Properties predicted by machine learning for real and hypothetical materials (not first-principles results).

Ga₃Pd₂Ce (space group I4̄3m, no. 217) by ML-r²SCAN -> interband ε2 (1.5 eV) 24.1
ordered AgTlSe₀.₅S₁.₅ (space group C2, no. 5), mercury atom occupying a thallium lattice site by ML-r2SCAN, against HSE06's band edges -> defect's deepest level, from the nearer band edge 0.138 eV